Li1 Mn1 O6 Si2 (P1̄) / ML-r²SCAN+U / predicted band gap 1.7 eV